Properties predicted by machine learning (not first-principles results):

ML-r2SCAN with HSE06's shift run on amorphous Sc66Co34 oxynitride with 43% N (remark: a learned potential made the glass; this method failed a lab check) finished: estimated Tauc gap = 3.14 eV
ML-r2SCAN with HSE06's shift run on amorphous Bi72Ge28 oxide (remark: a learned potential made the glass; this method failed a lab check) finished: estimated Tauc gap = 3.48 eV